{"compound": "CaSc2Se4", "space_group": "P1", "method": "ML-r2SCAN", "mean lattice thermal conductivity with one isotope of each element at 300 K by the Boltzmann equation in r2SCAN [W/(m K)]": 2.36}